Machine-learning estimates, not calculations

estimated hybrid DFT (HSE06) predicts that an interstitial Mn atom next to F incorporated on the C sublattice (Mn_i–F_C) in 4H-SiC has a binding energy Eb (positive means attraction) for F_C^{0} + Mn_i^{0} → (F_C–Mn_i)^{0} of 2.58 eV.

surrogate hybrid DFT (HSE06) predicts that Cd on Al's site next to Re on Al's site in zinc-blende AlAs (F-43m) has a binding energy Eb (positive means attraction) for neutral pair from neutral constituents of 1.44 eV.

surrogate hybrid DFT (HSE06) predicts that an interstitial F atom next to As incorporated on the Sr sublattice (F_i–As_Sr) in tetragonal SrTiO3 (I4/mcm, tetragonal) has a binding energy Eb (positive means attraction) for neutral pair from neutral constituents of 2.49 eV.

ML-predicted hybrid DFT (HSE06) gives migration of the Re interstitial in zincblende CdTe (F-43m, cubic) (2+ charge state) a migration barrier of 1 eV.

ML-hybrid DFT (HSE06) predicts that Mg on Zr's site next to N on O's site in ZrSiO4 (I41/amd) (remark: shallow levels aren't counted) has a (-2/-3) CTL above the VBM of 3.62 eV.

ML-estimated hybrid DFT (HSE06) predicts that a gallium divacancy (V_Ga–V_Ga) in wurtzite GaN (remark: shallow levels aren't counted) has a (-1/-2) CTL above the VBM of 1.7 eV.

ML-predicted hybrid DFT (HSE06) predicts that an interstitial Co atom next to Se incorporated on the O sublattice (Co_i–Se_O) in monoclinic Ga2O3 (remark: shallow levels aren't counted) has a (+2/+1) CTL above the VBM of 2.54 eV.

ML-estimated hybrid DFT (HSE06) gives Li on In's site next to Sc on In's site in InGaZnO4 (P2/m) (an ordered alloy) a binding energy Eb (positive means attraction) for Li_In^{+1} + Sc_In^{0} → (Li_In–Sc_In)^{+1} of 0.27 eV.

surrogate hybrid DFT (HSE06) predicts that an interstitial N atom next to an interstitial H atom (N_i–H_i) in diamond-cubic Ge (Fd-3m, cubic) has a binding energy Eb (positive means attraction) for H_i^{+1} + N_i^{-1} → (H_i–N_i)^{0} of 2.24 eV.

surrogate hybrid DFT (HSE06) gives B on Si's site next to La on Si's site in diamond cubic Si (Fd-3m) a binding energy Eb (positive means attraction) for neutral pair from neutral constituents of 1.53 eV.

estimated hybrid DFT (HSE06) gives Ta incorporated on the Sn sublattice next to Cl incorporated on the O sublattice (Ta_Sn–Cl_O) in rutile SnO2 (P4_2/mnm, tetragonal) a binding energy Eb (positive means attraction) for neutral pair from neutral constituents of -0.48 eV.

ML-hybrid DFT (HSE06) predicts that migration of the Cd interstitial in zincblende ZnTe (F-43m, cubic) (2+ charge state) has a migration barrier of 0.55 eV.

ML-hybrid DFT (HSE06) predicts that an interstitial K atom next to W incorporated on the Hf sublattice (K_i–W_Hf) in monoclinic HfO2 has a binding energy Eb (positive means attraction) for W_Hf^{-3} + K_i^{0} → (W_Hf–K_i)^{-3} of 1.29 eV.

ML-predicted hybrid DFT (HSE06) predicts that C incorporated on the O sublattice next to C incorporated on the La sublattice (C_O–C_La) in hexagonal La2O3 (P-3m1, trigonal) has a binding energy Eb (positive means attraction) for Fermi level at the conduction band minimum of 0.15 eV.

ML-estimated DFT (r2SCAN) predicts that migration of the Sc interstitial in wurtzite ZnO (P6_3mc, hexagonal) (3+ charge state) has a migration barrier of 1.11 eV.

estimated hybrid DFT (HSE06) gives W on Al's site next to interstitial N in theta-Al2O3 (C2/m) a binding energy Eb (positive means attraction) for neutral pair from neutral constituents of 2.96 eV.

surrogate hybrid DFT (HSE06) gives an interstitial Ni atom next to As incorporated on the O sublattice (Ni_i–As_O) in anatase TiO2 (I4_1/amd, tetragonal) a binding energy Eb (positive means attraction) for As_O^{+5} + Ni_i^{+1} → (As_O–Ni_i)^{+6} of -0.32 eV.

ML-predicted hybrid DFT (HSE06) predicts that an interstitial N atom next to Ti incorporated on the Zr sublattice (N_i–Ti_Zr) in monoclinic ZrO2 (P2_1/c, monoclinic) (remark: shallow levels aren't counted) has a (+1/-1) CTL above the VBM of 2.6 eV.

surrogate hybrid DFT (HSE06) gives an interstitial Li atom next to Ge incorporated on the Si sublattice (Li_i–Ge_Si) in α-quartz SiO2 a binding energy Eb (positive means attraction) for neutral pair from neutral constituents of 1.8 eV.

surrogate hybrid DFT (HSE06) predicts that an interstitial Li atom next to an interstitial Li atom (Li_i–Li_i) in zincblende GaAs has a binding energy Eb (positive means attraction) for Li_i^{+1} + Li_i^{+1} → (Li_i–Li_i)^{+2} of -0.3 eV.

ML-estimated hybrid DFT (HSE06) predicts that Mn incorporated on the Hf sublattice next to Cu incorporated on the Hf sublattice (Mn_Hf–Cu_Hf) in HfZrO4 (Pc, monoclinic) (chemically ordered alloy) (remark: shallow levels aren't counted) has a (+2/+1) CTL above the VBM of 0.57 eV.

ML-estimated hybrid DFT (HSE06) predicts that La incorporated on the Si sublattice next to Hf incorporated on the Si sublattice (La_Si–Hf_Si) in beta-Si3N4 (P6_3/m, hexagonal) has a binding energy Eb (positive means attraction) for neutral pair from neutral constituents of 0.36 eV.

ML-predicted hybrid DFT (HSE06) predicts that Sc migration by the interstitial mechanism in CaF2 (Fm-3m) (fluorite-type, charge +1) has a migration barrier of 1.85 eV.

ML-estimated hybrid DFT (HSE06) predicts that an interstitial H atom next to Sc incorporated on the Mg sublattice (H_i–Sc_Mg) in rocksalt MgO (remark: shallow levels aren't counted) has a (+2/0) CTL below the CBM of 2.48 eV.